Learned estimates of DFT results for materials that may not exist

Within ML-r²SCAN with HSE06 band edges, interstitial Ba in BaBeS2 (Pmc21) (in the growth that favours it most) (remark: further charges may be stable) is found to have an energy of defect formation with the Fermi level at the gap centre of 3.43 eV.

Within ML-HSE06 + spin-orbit coupling, an In₀.₁₈₇₅Al₀.₃₇₅Ga₀.₄₃₇₅Sb/In₀.₃₁₂₅Ga₀.₆₈₇₅As₀.₅₆₂₅Sb₀.₄₃₇₅ heterostructure (substrate: GaSb(001)) (remark: this method failed a lab check) is found to have a conduction band offset Ec(In₀.₃₁₂₅Ga₀.₆₈₇₅As₀.₅₆₂₅Sb₀.₄₃₇₅) − Ec(In₀.₁₈₇₅Al₀.₃₇₅Ga₀.₄₃₇₅Sb) of -0.88 eV.

Within ML-r²SCAN+rVV10, the trigonal Co₂AlSi₂(0001)/cubic Ca₃BiN(110) interface (remark: this method failed a lab check) is found to have a W_sep of 1.05 J m-2.

A dilute Pd solute in Zr (P63/mmc) was studied in ML-r²SCAN, where its enthalpy of dissolution of the solute from its elemental form equals -0.47 eV.

the K₄Eu₃PaGe₆O₂₁(221) surface (Cmce, orthorhombic) (from the bulk band edges) was studied in ML-r²SCAN, where its ionisation energy equals 5.73 eV.

Within ML-r²SCAN, the (K_H + H_K) defect complex in C₁₂H₁₇KO (P2₁, monoclinic) (charge: 0) is found to have a formation energy of a pair of neighbouring anti-site defects of 2.47 eV.

LaCrTiO₆ (P-31c, trigonal) was studied in ML-r²SCAN+U, where its hole effective mass mp* equals 3.5 m₀.

P6422 TaSi2(10-11) on P-3m1 SnSe2(0001) was studied in ML-r²SCAN+rVV10 with HSE06 band edges (remark: this method failed a lab check), where its Schottky barrier Φn equals 0.22 eV.

amorphous SiO2/HfO2 with an oxide layer of 50% La and 50% Zr was studied in ML-r²SCAN (remark: a learned potential made the glass; this method failed a lab check; the HfO2 is largely crystalline), where its change in threshold voltage equals -0.400 V.

Within ML-r²SCAN, ordered Si₂.₅Ge₀.₅B₂OsW (P3, trigonal) is found to have an elastic shear modulus of 152 GPa.

the Mg₃MoN₄(100) surface (Fmm2, orthorhombic) was studied in an ML model of the study of adsorption in HSE06+D4 (starting from r²SCAN's structures), where its sulfur adsorption energy E_ads at the HSE06-D4 level equals -0.68 eV.

amorphous Ge₀.₀₄Si₀.₁₆S₀.₈ was studied in ML-r²SCAN+D3 (remark: a learned potential made the glass), where its formation energy per atom equals -0.30 eV atom⁻¹.